Surrogate-model predictions for real and hypothetical materials

ML-r2SCAN+rVV10 with HSE06 band edges run on trigonal tin(IV) sulfide (space group P-3m1, #164), platinum substituting for tin (PtSn) (remark: further charges may be stable) finished: ε(+1/0) − Ev = 0.3 eV